* Pnma GeSe(001) on P42/mnm CoF2(100): ML-r2SCAN+rVV10 with HSE06 band edges valence-band offset (GeSe minus CoF2) 2.34 eV
* Fe4Rh2O9 in P-3c1, O migration by the interstitial mechanism, charge: 2, path: the easiest: ML-HSE06 on a learned potential's paths diffusion energy barrier 1.15 eV
* orthorhombic Ba5As2O2 in Ima2: ML-DFT-r2SCAN ε(0) 22.5
* crystalline CuIr on amorphous ZrO2 with 2 O/nm² between them: ML-DFT-r2SCAN (remark: a learned potential made the glass) ideal work of separation with unrelaxed surfaces 1.87 J m-2
* hexagonal Zr18Sc4C4S5N3 (10-11) surface in P6/mmm: ML-DFT-r2SCAN work function Φ 3.36 eV
* two-layer HfMoS4: ML-r2SCAN+rVV10 (remark: this method failed a lab check) work of separation W_sep 0.320 J m-2
* monoclinic C4H12CoO9 in Cc: ML-r2SCAN+U+rVV10 elastic shear modulus 12.0 GPa
* TaCrTe4 in Pmn21: ML-DFT-HSE06 predicted energy band gap 0.00 eV